amorphous SiO2/HfO2 interface modified by an oxide layer of 75 at.% Be and 25 at.% Sm on a cation basis
functional: ML-r2SCAN meta-GGA
remark: a learned potential made the glass; this method failed a lab check; the HfO2 is largely crystalline
threshold shift: -0.11 V